Properties predicted by machine learning for possibly hypothetical materials (not calculations)

Fm-3m CaS(100) on P63mc ZnO(0001)A by ML-r²SCAN+rVV10 with HSE06 band edges -> ΔEv (CaS relative to ZnO) 0.8 eV
KAs(001) on top of ZnTe(100) by ML-r²SCAN+rVV10 with HSE06 band edges -> ΔEv (KAs relative to ZnTe) 0.8 eV
PtO₂(010) on top of monoclinic HfZrO₄(102̄) [ferroelectric hafnia (210)] by ML-r²SCAN+rVV10 with HSE06 band edges -> ΔEv (PtO₂ relative to HfZrO₄) 0.9 eV
WS₂(0001) on top of CaCO₃(101̄1) by ML-r²SCAN+rVV10 with HSE06 band edges -> ΔEv (WS₂ relative to CaCO₃) 1.7 eV
SeO₂(100) on top of Si(110), fit 3 by ML-r²SCAN+rVV10 with HSE06 band edges -> ΔEv (SeO₂ relative to Si) -2.4 eV
Sr₂GeSe₄(010) on top of Bi₂MoO₆(100) by ML-r²SCAN+rVV10 with HSE06 band edges -> ΔEv (Sr₂GeSe₄ relative to Bi₂MoO₆) 1.8 eV
P63mc CdSe(10-10) on P21/c LaTaO4(100), fit 2 by ML-r²SCAN+rVV10 with HSE06 band edges -> ΔEv (CdSe relative to LaTaO₄) 2.1 eV
Ca₂V₂O₇(001) on top of 4H SiC(112̄0) by ML-r²SCAN+rVV10 with HSE06 band edges -> ΔEv (Ca₂V₂O₇ relative to SiC) -2.6 eV
MgWO₄(110) on top of WSe₂(0001) by ML-r²SCAN+rVV10 with HSE06 band edges -> ΔEv (MgWO₄ relative to WSe₂) -3.6 eV
Fm-3m RbCl(100) on P63mc MgTe(10-10), fit 2 by ML-r²SCAN+rVV10 with HSE06 band edges -> ΔEv (RbCl relative to MgTe) -2.8 eV
AlInAs₂(100) [zincblende (110)] on top of Ca₂Sn(100) by ML-r²SCAN+rVV10 with HSE06 band edges -> ΔEv (AlInAs₂ relative to Ca₂Sn) -0.9 eV
Sr₂ZnN₂(001) on top of hexagonal CuAlO₂(112̄0) by ML-r²SCAN+rVV10 with HSE06 band edges -> ΔEv (Sr₂ZnN₂ relative to CuAlO₂) 0.9 eV
NaBr(100) on top of LiBr(110), fit 3 by ML-r²SCAN+rVV10 with HSE06 band edges -> ΔEv (NaBr relative to LiBr) -0.2 eV
AlN(112̄0) on top of trigonal GeO₂(101̄0) by ML-r²SCAN+rVV10 with HSE06 band edges -> ΔEv (AlN relative to GeO₂) 1.6 eV
trigonal La₂O₃(0001) on top of SnO₂(100), fit 2 by ML-r²SCAN+rVV10 with HSE06 band edges -> ΔEv (La₂O₃ relative to SnO₂) 1.0 eV
AgAuF₄(110) on top of cubic PbTiO₃(110) by ML-r²SCAN+rVV10 with HSE06 band edges -> ΔEv (AgAuF₄ relative to PbTiO₃) -1.1 eV